Surrogate-model predictions

hexagonal BaAg5(0001) on a monoclinic TaSe3(10-1) substrate by estimated r²SCAN+rVV10 => work of separation 1.04 J/m²